# Neural-network predictions for real and hypothetical materials (not first-principles results)

crystal & symmetry & case & theory & remark & result \\
\hline
BaTiO3/La0.5Bi0.5AlO3 on LaScO3(001) & - & - & an ML model of a dielectric-dependent hybrid+SOC & this method failed a lab check & hole barrier from the first layer into the second 0.09 eV \\
HfCaScO$_{x}$ glass (Hf:Ca:Sc = 53:33:14) & - & - & ML-r²SCAN+rVV10 & a learned potential made the glass & formation energy -3.63 eV/atom \\
Sr$_{2}$MgTa$_{3}$ & Imm2 & - & ML-DFT (r2SCAN) & - & estimated band gap 0.00 eV \\
LaRhS$_{3}$ (001) surface & Pnma & from the bulk band edges & ML-hybrid DFT (HSE06) & - & ionization potential 5.47 eV \\
GdTm$_{3}$S$_{6}$ & P2$_{1}$/m & - & ML-DFT (r2SCAN) & - & shear modulus 39.9 GPa \\
BaVOF$_{4}$ & Fdd2 & - & ML-r²SCAN+U & without LO-TO splitting & highest zone-center phonon 977 cm-1 \\
β-(Al$_{x}$In$_{1-x}$)$_{2}$O$_{3}$ (x = 0.75)/β-Ga$_{2}$O$_{3}$ interface on β-Al$_{0.25}$In$_{0.25}$Ga$_{1.5}$O$_{3}$(010) & - & - & an ML model of a dielectric-dependent hybrid+SOC & this method failed a lab check & electron barrier from the first layer into the second -0.84 eV \\
BaAl$_{2}$P$_{2}$ (013) surface & P2$_{1}$/m & from the bulk band edges & ML-hybrid DFT (HSE06) & - & ionization potential 3.66 eV \\